formula & space group & case & method & remark & result \\
\hline
Ag$_2$HPO$_4$ & Pmn2$_1$, orthorhombic & - & ML-r2SCAN & - & hole effective mass m$_p$* 2.54 m_e \\
MgAu4Zn6 & P-6m2 & (0001) surface & ML-r2SCAN & - & WF 4.12 eV \\
InAsP (P content 68.75%)/InAlAs (In content 18.75%) interface grown on AlP(110) & - & - & ML-HSE06+SOC & this method failed a lab check & conduction band offset (In$_{0.1875}$Al$_{0.8125}$As relative to InAs$_{0.3125}$P$_{0.6875}$) 0.27 eV \\
HfPO$_4$ & P2/c, monoclinic & T = 300 K & ML-r2SCAN+U & - & lattice thermal conductivity κ$_{pure}$ of isotopically pure material 6.8 W/(m·K) \\